Properties predicted by machine learning for possibly hypothetical materials (not simulated directly).

LiMgScTeO6 (R3) by ML-hybrid DFT (HSE06) => estimated energy band gap 5.25 eV
Cs2H(BF4)F2 (P1) by ML-DFT (r2SCAN) => effective mass of a hole (m*h) 24.9 m0
BeGaAl2GeAs5 (C2221), (101) surface by ML-DFT (r2SCAN) => valence band maximum below the vacuum level 5.35 eV
K2Ta4Mo2O17 (P-3m1) by ML-hybrid DFT (HSE06) => estimated energy band gap 4.03 eV
amorphous Ta0.8Ba0.2O2.2 on GaAs by ML-r2SCAN with hybrid band edges (remark: a learned potential made the glass; this method failed a lab check) => conduction band discontinuity (barrier for electrons) 1.43 eV
CuAu(101) deposited on LaInO3(100) by ML-r2SCAN+rVV10 with HSE06 band edges => φBn 1.82 eV
Ba2ZnWO6 (R-3m), (11-23) surface by ML-r2SCAN+rVV10 => valence band maximum below the vacuum level 5.06 eV
C13H14N6O2 (P-1) by ML-DFT (r2SCAN) => modulus of rigidity (G) 5.2 GPa